Calculated results with some random noise added

cubic Sc$_2$O$_3$ (scandium oxide) in Ia$\bar{3}$, Ga hopping between interstitial positions, bixbyite, triply positive by approximate HSE06 -> migration barrier (in all three dimensions) 1.29 eV
zinc-blende gallium arsenide in F$\bar{4}$3m, substitutional B impurity at the Ga site paired with an As-on-Ga antisite defect by approximate HSE06 -> binding energy (positive if they attract) (Fermi level at mid-gap) 0.31 eV
sapphire (alumina), vacancy on the O sublattice paired with a vacancy on the O sublattice by approximate HSE06 (remark: v_O–v_O(-4) may not be converged; the host may rearrange around v_O–v_O(-4)) -> transition level above valence band (-2/-4) 7.84 eV
hexagonal La2O3 in P-3m1, Si on La's site next to a vacancy of O by approximate HSE06 (remark: the host may rearrange around Si_La–v_O(-3)) -> transition level above valence band (-2/-3) 5.33 eV
diamond-cubic germanium in Fd$\bar{3}$m, F interstitial defect paired with a substitutional Al impurity by approximate HSE06 -> binding energy (positive if they attract) (Al_Ge(-1) + F_i(+1) → Al_Ge–F_i(0)) 1.54 eV
cubic Rh (rhodium) in Fm$\bar{3}$m, Rh-vacancy-assisted migration of Rh-site Ru, fcc by approximate r2SCAN -> migration barrier (in all three dimensions) 2.07 eV
h-boron nitride, substitutional Mg impurity at the B site paired with a substitutional Al impurity at the B site by approximate HSE06 (remark: Al_B–Mg_B(0) has rearranged away from the named sites; Al_B–Mg_B(-1) is lower with its parts further apart) -> transition level above valence band (0/-1) 2.08 eV
wurtzite GaN in P63mc, O on N's site next to a vacancy of Ga by approximate HSE06 -> binding energy (positive if they attract) (O_N(+1) + v_Ga(0) → O_N–v_Ga(+1)) 1.8 eV
diamond cubic silicon in Fd$\bar{3}$m, Cr interstitial defect paired with a substitutional Ge impurity by approximate HSE06 -> binding energy (positive if they attract) (between neutral defects) -0.17 eV
monoclinic HfZrO$_4$ (HZO) in Pc, substitutional Y impurity at the Zr site paired with a substitutional N impurity at the O site, ordered alloy phase by approximate HSE06 (remark: the host may rearrange around N_O–Y_Zr(+6); N_O–Y_Zr(+6) may not be converged; the host may rearrange around N_O–Y_Zr(+4); N_O–Y_Zr(+4) may not be converged) -> transition level above valence band (+6/+4) 0.47 eV
alpha-tin monoxide, substitutional K impurity at the Sn site paired with a substitutional Ga impurity at the Sn site by approximate HSE06 -> binding energy (positive if they attract) (between neutral defects) 0.81 eV
cubic ZnTe (zinc telluride) in F$\bar{4}$3m, Zn-vacancy-assisted migration of Zn-site Ti, zinc-blende, net charge 0 by approximate r2SCAN -> migration barrier (in all three dimensions) 1.5 eV
molybdenite (molybdenum disulfide) in P6$_3$/mmc, vacancy on the S sublattice paired with a substitutional Cl impurity at the S site by approximate HSE06 -> transition level above valence band (0/-1) 0.94 eV
tetragonal TiO$_2$ (titanium dioxide) in P4$_2$/mnm, O-vacancy-assisted migration of O-site Cl, rutile, triply positive by approximate r2SCAN -> migration barrier (in all three dimensions) 1.65 eV
monoclinic HfO2 in P21/c, Lu on Hf's site next to N on O's site by approximate HSE06 (remark: the host may rearrange around Lu_Hf–N_O(+1)) -> binding energy (positive if they attract) (Lu_Hf(-1) + N_O(+2) → Lu_Hf–N_O(+1)) 0.43 eV
wurtzite aluminum nitride, vacancy on the Al sublattice paired with a substitutional Sc impurity at the Al site by approximate HSE06 (remark: Sc_Al–v_Al can rearrange into a lower defect; v_Al can rearrange into a lower defect) -> binding energy (positive if they attract) (Sc_Al(0) + v_Al(-2) → Sc_Al–v_Al(-2)) 0.49 eV
4H-silicon carbide, F interstitial defect paired with a substitutional Mg impurity at the Si site by approximate HSE06 -> transition level above valence band (+1/0) 0.81 eV
monoclinic InGaZnO$_4$ (IGZO) in P2/m, substitutional Sn impurity at the In site paired with a substitutional N impurity at the O site, ordered alloy phase by approximate HSE06 -> binding energy (positive if they attract) (N_O(-1) + Sn_In(+1) → N_O–Sn_In(0)) 1.09 eV
alpha-quartz SiO2 in P3221, Ge on Si's site next to interstitial H by approximate HSE06 -> binding energy (positive if they attract) (Ge_Si(0) + H_i(-1) → Ge_Si–H_i(-1)) 0.45 eV
HfSiO4 in I41/amd, S migration by the interstitial mechanism, zircon-type, charge +2 by approximate HSE06 -> migration barrier (along [0 0 1]) 1.87 eV
cubic Nb (niobium) in Im$\bar{3}$m, Nb-vacancy-assisted migration of Nb-site Zn, bcc by approximate r2SCAN -> migration barrier (in all three dimensions) 0.81 eV
rhombohedral perovskite lanthanum aluminate, vacancy on the O sublattice paired with a substitutional N impurity at the O site by approximate HSE06 -> binding energy (positive if they attract) (N_O(+1) + v_O(+2) → N_O–v_O(+3)) 0.96 eV
m-zirconia, H interstitial defect paired with a substitutional Mg impurity at the Zr site by approximate HSE06 (remark: the host may rearrange around Mg_Zr–H_i(+1)) -> transition level above valence band (+1/-1) 1.21 eV
beta-silicon nitride in P6$_3$/m, substitutional Ti impurity at the Si site paired with a substitutional C impurity at the Si site by approximate HSE06 -> binding energy (positive if they attract) (Fermi level at the valence band's top) 0.66 eV
cubic GaP (gallium phosphide) in F$\bar{4}$3m, Ge hopping between interstitial positions, zinc-blende, net charge 0 by approximate r2SCAN -> migration barrier (in all three dimensions) 1 eV
rutile SnO2 in P42/mnm, N on O's site next to Sb on Sn's site by approximate HSE06 -> transition level above valence band (+1/0) 2.02 eV
hexagonal Co (cobalt) in P6$_3$/mmc, Co-vacancy-assisted migration of Co-site Ag, hcp by approximate r2SCAN -> migration barrier (within the (0 0 1) plane) 0.98 eV
ZrSiO4 in I41/amd, interstitial H next to interstitial H by approximate HSE06 -> transition level below conduction band (0/-2) 1.04 eV
cubic C (carbon) in Fd$\bar{3}$m, C self-interstitial paired with a substitutional Sn impurity by approximate HSE06 (remark: Sn_C–C_i(+1) may not be converged; Sn_C–C_i(0) may not be converged) -> transition level above valence band (+1/0) 0.83 eV
B1 magnesium oxide, substitutional Na impurity at the Mg site paired with a substitutional N impurity at the O site by approximate HSE06 -> transition level above valence band (+3/0) 0.62 eV
β-gallium oxide, vacancy on the O sublattice paired with a substitutional Sn impurity at the Ga site by approximate HSE06 -> binding energy (positive if they attract) (Fermi level at the conduction band's bottom) 0.62 eV
sphalerite zinc selenide, vacancy on the Zn sublattice paired with a substitutional N impurity at the Se site by approximate HSE06 (remark: N_Se–v_Zn can rearrange into a lower defect) -> binding energy (positive if they attract) (N_Se(-1) + v_Zn(-1) → N_Se–v_Zn(-2)) -0.06 eV